A fitted model's guesses for known or invented materials

Compound & Space group & Case & Functional & Remark & Result \\
\hline
hexagonal Er$_2$PdS$_3$ & P6/mmm, hexagonal & (10-11) slab & ML-DFT (r2SCAN) & - & vacuum work function 4.22 eV \\
Al0.375Ga0.625N/In0.125Al0.5Ga0.375N on GaN(10−10) & - & - & ML-HSE06+SOC & this method failed a lab check & conduction band offset (second layer relative to the first layer) -0.23 eV \\